Within ML-r2SCAN+rVV10, Sn₂LiBaSe₆ (No. 139) is found to have a plasma frequency of 2.49 eV. Within ML-r²SCAN, CuV₂C (No. 194) is found to have a plasma frequency of 3.69 eV. Within ML-r²SCAN, RhPd₅Co₂ (No. 55) is found to have a plasma frequency of 5.17 eV. Within ML-r2SCAN+rVV10, TiZrSeS₃ (No. 166) is found to have a plasma frequency of 0.49 eV. Within ML-r²SCAN, CeAgCd (P63/mmc) is found to have a plasma frequency of 3.29 eV. Within ML-r²SCAN, CoTlHf (No. 69) is found to have a plasma frequency of 2.37 eV. Cu₂LaP₂ (No. 129) was studied in ML-r²SCAN, where its plasma frequency equals 4.17 eV. Within ML-r²SCAN, HNiSb (No. 62) is found to have a plasma frequency of 4.44 eV. Sc2V6NiRuRh2 (I4mm) was studied in ML-r²SCAN, where its plasma frequency equals 2.70 eV. Ag₄Cu₃Zn₂Y₈ (No. 36) was studied in ML-r²SCAN, where its plasma frequency equals 2.36 eV. Within ML-r²SCAN, Ni₂Cr₃ (No. 139) is found to have a plasma frequency of 2.88 eV. Within an ML model of the bands' velocities (r2SCAN, with PBEsol's spin-orbit correction), NiCo₉Cr₁₀V₁₂Al₂ (No. 111) is found to have a Drude plasma frequency calculated with r2SCAN of 2.53 eV. Within ML-r²SCAN, BeReYB₃ (No. 55) is found to have a plasma frequency of 2.66 eV. Within ML-r²SCAN, RuNb₁₄Ta (No. 123) is found to have a plasma frequency of 7.00 eV. InTiAu₂ (No. 225) was studied in ML-r²SCAN, where its plasma frequency equals 4.51 eV. Within ML-r²SCAN, Ga₃LaCa (No. 63) is found to have a plasma frequency of 2.69 eV. Ag₃CuHf₂ (No. 99) was studied in ML-r²SCAN, where its plasma frequency equals 3.02 eV. AgIrZr₄ (No. 123) was studied in ML-r²SCAN, where its plasma frequency equals 3.56 eV. Cr₅B₄ (No. 150) was studied in ML-r²SCAN, where its plasma frequency equals 1.88 eV. PuOs2Al10 (Cmcm) was studied in ML-r²SCAN, where its plasma frequency equals 1.47 eV. MgPa6Si3S6 (C2/m) was studied in ML-r²SCAN, where its plasma frequency equals 1.67 eV. Y3Ga12Al (P4/mmm) was studied in ML-r²SCAN, where its plasma frequency equals 5.77 eV. BNa₄Sb₂ (No. 166) was studied in ML-r²SCAN, where its plasma frequency equals 2.32 eV. Within ML-r²SCAN, Rh₄Ti (No. 87) is found to have a plasma frequency of 3.98 eV. AgMg₂Ge (No. 123) was studied in ML-r²SCAN, where its plasma frequency equals 8.10 eV. Within ML-r²SCAN, Mg2PbN (Cmcm) is found to have a plasma frequency of 5.35 eV. Within ML-r²SCAN, Co6GeSi (P4/mmm) is found to have a plasma frequency of 5.62 eV. Within ML-r²SCAN, RhFe₂Ti (No. 216) is found to have a plasma frequency of 3.31 eV. WFe2Ge2 (C2/m) was studied in ML-r²SCAN, where its plasma frequency equals 2.39 eV. Zn₅Pt₂Ca (No. 71) was studied in ML-r2SCAN, from the Fermi surface, where its average plasma frequency equals 5.61 eV. GaPd₈Ge₂ (No. 2) was studied in ML-r²SCAN, where its plasma frequency equals 4.48 eV. Ir₂Zr₂Mg (No. 71) was studied in ML-r²SCAN, where its plasma frequency equals 4.21 eV.